ML estimates for possibly hypothetical materials (not calculations):

| crystal | space group | functional | E_f [eV atom⁻¹] |
|---|---|---|---|
| AgAl16Te24 | C2/m | ML-r2SCAN | -0.49 |
| CsPtClO6 | P312 | ML-r2SCAN | -0.53 |